According to ML-HSE06 + SOC, a GaSb0.625P0.375/Sc0.5625In0.4375N heterostructure (substrate: GaAs(001)) (remark: this method failed a lab check) has a conduction-band edge of In0.4375Sc0.5625N above that of GaP0.375Sb0.625 of -0.44 eV. At the ML-HSE06 hybrid DFT level, Ba1 O48 Pb15 Zr16 in Imm2 shows a predicted energy band gap of 3.83 eV.